Task: estimate the ML-r2SCAN+U result for Mo3O8 (C2/m).
Answer: hole mass 2.00 mₑ

Task: estimate the ML-r2SCAN with HSE06 band edges result for C on O's site in LaRhO3 (Pnma) (remark: further charges may be stable).
Answer: ε(1+/0) − Ev 0.96 eV

Task: estimate the ML-r2SCAN result for the (001) surface of Sr2Y2O5 (Cmce).
Answer: E_surf 1.12 J m⁻²

Task: estimate the ML-r2SCAN result for Sr3FeO4 (Pnma) (at 300 K).
Answer: lattice thermal conductivity without isotope scattering 2.88 W/m·K

Q: What does ML-r2SCAN with HSE06 band edges give for O on N's site in Li8N2Te (I41md) (remark: further charges may be stable)?
A: The ε(1+/0) − Ev is 3.04 eV.

Task: estimate the ML-RPBE result for the (001) surface of Nb4GaSn2 (Cmcm).
Answer: RPBE ΔE_ads(*N) -1.76 eV

Task: estimate the ML-PBEsol result for Sc3Y4Ge2N10 (P-3m1).
Answer: electrical resistivity at 300 K 56 micro-ohm cm

Q: What does ML-r2SCAN+rVV10 give for monolayer MoTe2 on Ti(0001)?
A: The unrelaxed W_sep is 1.61 J m⁻².